Task: estimate the ML-r2SCAN+rVV10 result for PbRb2Br6 [P2_1/m].
Answer: predicted smallest same-k valence-to-conduction gap with SOC 0.8 eV